Ca2ScAl3InIr (Cmmm, #65)
functional: ML-r2SCAN meta-GGA
ε_2^inter(0.75 eV): 30.0

BaPd5Sb3 (Cmcm, #63)
functional: ML-r2SCAN meta-GGA
ε_2^inter(0.75 eV): 45.6

Y2NiRhNb4 (Amm2)
functional: ML-r2SCAN meta-GGA
ε_2^inter(0.75 eV): 63

Ca2MgIn (Fm-3m)
functional: ML-r2SCAN meta-GGA
ε_2^inter(0.75 eV): 25.5